{"compound": "BeHgSi2As4", "space_group": "I-4", "system": "In(Si)", "method": "an ML model of the study of a defect (r2SCAN, against HSE06's band edges)", "remark": "further charges may be stable", "defect formation enthalpy at mid-gap EF under the growth conditions most favourable to the defect [eV]": 0.03}
{"compound": "CaPd2", "space_group": "P6/mmm", "method": "ML-r2SCAN meta-GGA", "orientation-averaged linear expansion coefficient α(300 K) [ppm/°C]": 14.2}
{"compound": "Ge2VO5", "space_group": "C2/c", "method": "ML-r2SCAN+U and PBEsol+U", "static dielectric constant κ": 11.6}
{"compound": "Bi3FeO7", "space_group": "Pm", "method": "ML-r2SCAN+U", "remark": "without LO-TO splitting", "maximum zone-center phonon frequency (no LO-TO splitting) [cm-1]": 615}
{"compound": "Ca6SmTiBi3O17", "space_group": "C2/c", "system": "Sm migration by the vacancy mechanism, charge: 3, path: the easiest", "method": "ML-r2SCAN on a learned potential's paths", "activation energy for migration [eV]": 2.88}
{"compound": "Nb6V3Ga2Ge", "space_group": "Pmc21", "system": "vanadium diffusion via vacancies, path: the easiest", "method": "ML-r2SCAN on a learned potential's paths", "activation energy for migration [eV]": 1.02}
{"compound": "NiCdS4", "space_group": "P21/c", "method": "ML-r2SCAN meta-GGA", "effective mass of electrons [m_e]": 1.54}
{"compound": "amorphous (ZrO2)0.778(Al2O3)0.111(SiO2)0.078(HfO2)0.033", "method": "ML-r2SCAN+rVV10", "remark": "a learned potential made the glass", "energy of formation ΔEf [eV/atom]": -3.54}
{"compound": "SnO2", "space_group": "P42/mnm", "system": "Li(Sn)", "method": "ML-HSE06 hybrid DFT", "remark": "further charges may be stable", "E(-/0) - E_VBM [eV]": 1.15}
{"compound": "Cd3SiO5", "space_group": "P4/nmm", "system": "Li on Cd's site", "method": "ML-r2SCAN with HSE06 band edges", "remark": "further charges may be stable", "E(-/0) - E_VBM [eV]": 1.01}
{"compound": "interface between Pd(111) and B-terminated W2B(001)", "method": "ML-r2SCAN+rVV10", "remark": "this method failed a lab check", "work of separation [J/m2]": 4.30}
{"compound": "amorphous Ge78Mg12Sc10 oxynitride with 38% N", "method": "ML-HSE06 hybrid DFT", "remark": "a learned potential made the glass", "predicted energy gap including band tails [eV]": 3.56}
{"compound": "LuYO2(O2)", "space_group": "Cm", "system": "O(i)", "method": "ML-r2SCAN with HSE06 band edges", "remark": "further charges may be stable", "E(0/+) - E_VBM [eV]": 1.08}
{"compound": "BeSiB2N4", "space_group": "I-4", "system": "Fe(i)", "method": "an ML model of the study of a defect (r2SCAN, against HSE06's band edges)", "remark": "further charges may be stable", "defect formation enthalpy at mid-gap EF under the growth conditions most favourable to the defect [eV]": 7.31}
{"compound": "Y3InO6", "space_group": "R-3", "system": "Mg(i)", "method": "an ML model of the study of a defect (r2SCAN, against HSE06's band edges, with one trapped carrier's self-interaction removed)", "remark": "further charges may be stable", "defect formation enthalpy at mid-gap EF under the growth conditions most favourable to the defect [eV]": 1.82}
{"compound": "La2Sc2Sn2O", "space_group": "I4/mmm", "method": "ML-r2SCAN meta-GGA", "compression modulus [GPa]": 73}
{"compound": "Sr0.5Ca0.5HfO3/YLuO3 on NdScO3(001)", "method": "an ML model of a dielectric-dependent hybrid + spin-orbit coupling", "remark": "this method failed a lab check", "valence band lineup (Sr0.5Ca0.5HfO3 measured from YLuO3) [eV]": -1.00}
{"compound": "ordered Ga0.75Al0.25P", "space_group": "P-43m", "method": "ML-r2SCAN meta-GGA", "remark": "without LO-TO splitting", "maximum zone-center phonon frequency (no LO-TO splitting) [cm-1]": 430}
{"compound": "RbPrCdS3", "space_group": "Cmcm", "method": "ML-r2SCAN and r2SCAN+rVV10", "static dielectric constant κ": 11.5}
{"compound": "Si2Sn6O13", "space_group": "P212121", "method": "ML-HSE06 hybrid DFT", "heat of formation [eV/atom]": -1.81}
{"compound": "Sr4Pb3O10", "space_group": "Cmce", "method": "ML-r2SCAN+U and HSE06", "static dielectric constant κ": 22.3}
{"compound": "Fm-3m NaF(100) covered by Pnma Ni2Si(100)", "method": "ML-r2SCAN+rVV10 with HSE06 band edges", "remark": "this method failed a lab check", "ΦBn [eV]": 2.97}
{"compound": "ordered Hg0.2Zn0.8S", "space_group": "R3m", "method": "ML-r2SCAN and r2SCAN+rVV10", "static dielectric constant κ": 10.2}
{"compound": "R-3m Ba2NF(10-14)/I41/a SrWO4(001) junction", "method": "ML-r2SCAN+rVV10", "remark": "this method failed a lab check", "work of separation [J/m2]": 0.71}
{"compound": "Pmmn RuB2(110)/F-43m CdS(110) junction", "method": "ML-r2SCAN+rVV10", "remark": "this method failed a lab check", "work of separation [J/m2]": 1.32}
{"compound": "Si3GeSe3S2", "space_group": "P-1", "system": "at 300 K", "method": "ML-r2SCAN meta-GGA", "kL (no isotope scattering) [W/m-K]": 3.7}
{"compound": "SnSe2", "space_group": "R-3m", "system": "(01-18) surface plane, from the bulk band edges", "method": "ML-HSE06 hybrid DFT", "ionisation energy [eV]": 6.46}
{"compound": "Na4Ta2S11", "space_group": "C2", "system": "(10-1) surface plane", "method": "ML-r2SCAN meta-GGA", "ionisation energy [eV]": 5.31}
{"compound": "HfTa2C2", "space_group": "R-3m", "system": "(0001) surface plane", "method": "ML-r2SCAN meta-GGA", "γ_surf [J/m2]": 2.95}
{"compound": "KSb0.5Ta0.5O3/SrHf0.5Zr0.5O3 heterostructure, pseudomorphic on YInO3(001)", "method": "an ML model of a dielectric-dependent hybrid + spin-orbit coupling", "remark": "this method failed a lab check", "conduction band lineup (SrZr0.5Hf0.5O3 measured from KTa0.5Sb0.5O3) [eV]": 1.36}
{"compound": "Zr4Mn3Nb3FeW", "space_group": "R-3m", "method": "ML-r2SCAN meta-GGA", "compression modulus [GPa]": 127}
{"compound": "Cd3Fe gate electrode on a-HfO2, with 2 interfacial O atoms per nm²", "method": "ML-r2SCAN meta-GGA", "remark": "a learned potential made the glass", "rigid work of separation [J/m2]": 1.72}